ML estimates (not simulated directly).

ML-r2SCAN gives AlSr4 (Cmme) an interconnect figure of merit ρλ of 38.7 ×10⁻¹⁶ Ω m². ML-r2SCAN gives GaZnPtRh (Pmmm) an interconnect figure of merit ρλ of 16.0 ×10⁻¹⁶ Ω m².